Crystal	Symmetry	Method	Result
HfAu4Zn5	Pmna, #53	ML-DFT-r2SCAN	sunlight absorbed by an opaque piece 30.4 %
Mn8FeCu3IrO23	P3m1, #156	ML-r²SCAN+U	Poisson ratio 0.311